Rough figures, taken from calculations and perturbed at random.

For the E_mig along [0 1 0] for Vac(Ga)-mediated Sc(Ga) diffusion in β-gallium oxide (C2/m, No. 12, triply negative) (remark: r2SCAN's barrier changed by -0.47 eV from the smaller supercell to the larger, so it may not be converged in the cell's size), the approximate HSE06 value is about 1.81 eV.
If you need the ΔE_seg per defect for a vacancy-containing Ru (10-13) grain boundary (large-volume Ru site vacant), approximate r²SCAN (VASP, on a learned potential's structure, coarse mesh) gives -0.35 eV.
Within approximate r2SCAN, the vacancy–solute binding energy (positive values indicate attraction) for Pd migration by the vacancy mechanism in Ti (P63/mmc, hcp, on Ti's site, paired with a vacancy of Ti) comes to about 0.08 eV.
The approximate dielectric-dependent hybrid+SOC value of the valence band discontinuity ΔE_v (positive if higher in Sr0.5Ca0.5HfO3) for the Sr0.5Ca0.5HfO3/SrHfO3 interface, (001) orientation, at the in-plane lattice constant of BaTiO3 is about -0.10 eV.
If you need the metastable (3+/2+) defect level above the top of the valence band for Ge on Y's site next to N on O's site in cubic Y2O3 (Ia-3), approximate r2SCAN gives 1.17 eV.
The approximate r²SCAN with hybrid band edges functional places the conduction band offset (CBO, P0.6Zr0.4O2.3 relative to WS2) for a-P0.6Zr0.4O2.3 on a 1L-WS2 substrate (remark: a learned potential made the glass; this method failed its lab check) at about 1.36 eV.
We report the approximate r²SCAN+rVV10 separation work for P63/mmc PtSb(10-10) on Fm-3m LiI(100) (remark: this method failed a lab check: work of separation) as 0.1 J m-2.
Going by approximate r2SCAN, the lowest energy found at a separation of 5.31 Å relative to the nearest-neighbor pair (charge state -1) for a complex of Ca on the Y site and Al on the Y site in cubic yttrium oxide (Ia-3, No. 206) should be about -0.2 eV.
The entry for the Ge (110)/TiCoSb (110) heterointerface records the approximate r²SCAN+rVV10 with HSE06 band edges conduction band discontinuity ΔE_c (positive if higher in Ge) as 0.01 eV.
With approximate HSE06, the 3D migration barrier for Vac(Ge)-mediated P(Ge) diffusion in diamond-cubic germanium (Fd-3m, No. 227, singly negative) (remark: At the lowest form or the saddle a carrier is only weakly bound, and spreads over much of the supercell) is 1.22 eV.
Density functional theory with approximate r²SCAN+rVV10 with HSE06 band edges puts the conduction band discontinuity ΔE_c (positive if higher in MoSe2) for a MoSe2/GeSe heterobilayer at -0.59 eV.
The 3D migration barrier for Cl migration by the interstitial mechanism in GaP (F-43m, zinc-blende, charge -1), according to approximate r2SCAN, is 0.37 eV.
Within approximate r2SCAN, the E_b (energy cost of separating the pair) for N(i)[1+] + N(i)[1+] -> (N(i)-N(i))[2+] for a complex of interstitial N and interstitial N in 2H-aluminum nitride comes to about 1.8 eV.
Based on approximate r²SCAN with HSE06 band edges, the barrier height Φ_Bp for crystalline TiAlN2 in contact with a-ZrO2, with 4.5 O/nm² at the interface (remark: a learned potential made the glass; doubtful) is estimated at 2.82 eV.
